Within ML-r2SCAN meta-GGA, an AlRe/a-HfO₂ stack (remark: a learned potential made the glass) is found to have a unrelaxed work of separation of 2.4 J/m².

Within ML-r2SCAN meta-GGA, a WV/a-Al₂O₃ stack (remark: a learned potential made the glass) is found to have a unrelaxed work of separation of 2.8 J/m².